Properties predicted by machine learning (not first-principles results).

When Mg2Al3Sb(PO4)6 (R3) is calculated with ML-r²SCAN+U, the hole mass (in the ab plane) is 6.3 m_e.